Estimates, from a fitted model

Columns: ML-estimated band gap E_g [electronvolts]; ML-estimated atomic volume [Å³]
Fm-3m RbCsCl2 is 8.1 37
Gd<sub>0.92</sub>Dy<sub>0.08</sub>BSb<sub>2</sub>O<sub>8</sub> is 3.5 12.4
Cu<sub>2</sub>SnSe<sub>2.25</sub>S<sub>0.75</sub> is 0.8 22
Pnma SnBr0.02Cl1.98 is 3.9 27
CsIn<sub>7</sub>S<sub>10.45</sub>Se<sub>0.55</sub> is 2.2 25
Cl<sub>0.12</sub>I<sub>5.88</sub>H<sub>7</sub>O<sub>3</sub>F is 2.5 21
IrCuBa<sub>3</sub>O<sub>6</sub> is 0.70 15.7
Tl2ZnSnS4 is 1.9 25